Surrogate-model predictions for real and hypothetical materials (not calculations).

We ran ML-r²SCAN+rVV10 on the (110) SrLa2InO surface (space group P4/mmm, No. 123) and found that its γ_surf is 1.02 J/m².
When the (010) surface of Sr3Cu2O4 (space group Cmcm) is calculated with ML-r²SCAN+rVV10, the γ_surf is 0.83 J/m².
When the (010) CuMn2YS4 surface (space group Cm, No. 8) is calculated with ML-r2SCAN, the γ_surf is 0.64 J/m².
When the (100) ScZn5 surface (space group F-43m, No. 216) is calculated with ML-r2SCAN, the γ_surf is 1.24 J/m².
We ran ML-r2SCAN on the (2-10) BaCa2Ag3P3 surface (space group P1, No. 1) and found that its γ_surf is 0.76 J/m².
When the (111) surface of Ti5Ir7 (space group Pmm2) is calculated with ML-r2SCAN, the γ_surf is 2.48 J/m².
When the (111) surface of Na4Br3Cl (space group Pm-3m) is calculated with ML-r²SCAN+rVV10, the γ_surf is 0.38 J/m².
When the (001) MgCdSb2 surface (space group P212121, No. 19) is calculated with ML-r²SCAN+rVV10, the γ_surf is 0.52 J/m².
When the (111) Y3RuO surface (space group Pm-3m, No. 221) is calculated with ML-r2SCAN, the γ_surf is 1.18 J/m².
When the (10-14) Ru2Au3 surface (space group R-3m, No. 166) is calculated with ML-r2SCAN, the γ_surf is 1.29 J/m².
When the (123) surface of TiGd6W5 (space group Immm) is calculated with ML-r²SCAN+rVV10, the γ_surf is 1.44 J/m².
We ran ML-r²SCAN+rVV10 on the (110) Sr2PtAu surface (space group Fm-3m, No. 225) and found that its γ_surf is 0.72 J/m².
We ran ML-r2SCAN on the (112) TlScMo2O8 surface (space group I-4, No. 82) and found that its γ_surf is 0.34 J/m².
We ran ML-r2SCAN on the (001) Ru3Ir surface (space group I4/mmm, No. 139) and found that its γ_surf is 3.16 J/m².
When the (101) SrPt5P2 surface (space group Immm, No. 71) is calculated with ML-r2SCAN, the γ_surf is 0.95 J/m².
When the (102) YAu3Ni2 surface (space group Pmma, No. 51) is calculated with ML-r2SCAN, the γ_surf is 1.35 J/m².
We ran ML-r2SCAN on the (100) surface of Ba11Sr5NiSnO19 (space group I4/mmm) and found that its γ_surf is 0.51 J/m².
When the (100) LaMoN3 surface (space group Pna21, No. 33) is calculated with ML-r2SCAN, the γ_surf is 1.24 J/m².
We ran ML-PBEsol on the (10-11) Sr2LaGe6 surface (space group P6/mmm, No. 191) and found that its γ_surf is 0.55 J/m².
When the (101) ZnHg2 surface (space group P4/nmm, No. 129) is calculated with ML-r2SCAN, the γ_surf is 0.33 J/m².
When the (112) surface of Mg5Cu4Zn (space group P4/mmm) is calculated with ML-r2SCAN, the γ_surf is 1.08 J/m².
We ran ML-r²SCAN+rVV10 on the (211) NdRhSe surface (space group I41/a, No. 88) and found that its γ_surf is 1.03 J/m².
We ran ML-r2SCAN on the (001) Li7Mg14AlO20 surface (space group C2, No. 5) and found that its γ_surf is 1.12 J/m².
When the (21-31) Zn20Ni3Pt surface (space group R3, No. 146) is calculated with ML-r2SCAN, the γ_surf is 1.18 J/m².